Estimates, from a fitted model

Columns: ML-estimated highest optical mode frequency [meV]; ML-estimated characteristic Debye temperature [K]
B$_{4}$Ga$_{3}$S$_{12}$Sm (R32, No. 155) 112 303
ytterbium hafnium antimonide YbHf$_{4}$Sb$_{12}$ 24.2 240
Ni4TeSO10 126 461
Pt$_{4}$Si$_{4}$Y$_{3}$ 47.7 294
GaGeHMg 135 348
TmCuBi5O10 83.5 266
AgBiHO$_{5}$P (P$\bar{1}$, No. 2) 241 275
AsGeTa 35.1 390
PS$_{2}$Tl 63.3 155
InO$_{8}$S$_{2}$V (Pm, No. 6) 154 299
indium silver antimonide InAgSb$_{2}$ 17.2 188
MoO$_{10}$Te$_{2}$Tm$_{2}$ 109 324
chromium cadmium sulfide CrCdS$_{2}$ 44.1 251
strontium calcium copper oxide Sr$_{0.1}$Ca$_{0.9}$CuO$_{2}$ 73.9 461
Co2O3 83.6 619
KH1.8Li0.2N 353 330
rubidium tetrafluorozincate (Rb$_{2}$ZnF$_{4}$) 49.4 285
strontium copper telluride SrCuTe 22.1 248
Tm2Zr2O7 (Fd-3m) 98.2 511
NaGeN2 110 531
K2CdCl4 (I4/mmm) 31.1 200
rubidium gadolinium gallium telluride Rb$_{3}$Gd$_{4}$Ga$_{3}$Te$_{12}$ 26.2 143
calcium europium boride Ca$_{0.98}$Eu$_{0.02}$B$_{6}$ (Pm$\bar{3}$m, No. 221) 163 821
Rb-Ru-Rh compound Rb$_{2}$Ru$_{2}$Rh 49.4 146